These calculated values have been blurred a little, so none is exact

## HfZrO4 in Pc, F on O's site next to Ta on Hf's site, an ordered alloy
approximate HSE06 results
(+1/-2) level measured from the valence band maximum: 4.7 eV

## α-Al2O3, substitutional La on the Al site in the first coordination shell of the Hf-on-Al substitution
approximate HSE06 results
position of the +2/+1 level above the VBM: 0.63 eV

## wurtzite GaN in P63mc, Al on Ga's site next to interstitial F
approximate HSE06 results
remark: Al_Ga–F_i can rearrange into a lower defect
ε(+1/-1) above the valence band maximum: 0.5 eV

## monoclinic HfO2, W on Hf's site next to a vacancy of O
approximate HSE06 results
transition level above valence band (+1/0): 3.89 eV